Surrogate-model predictions

We ran ML-r²SCAN+rVV10 on an InGaP2(100) [zincblende (110)]/strontium pyrotantalate (010) junction and found that its W_sep is 0.9 J m-2.

When a terbium monotelluride (100)/barium aluminate (0001) junction is calculated with ML-r²SCAN+rVV10 (remark: this method failed a lab check: work of separation), the W_sep is 1 J m-2.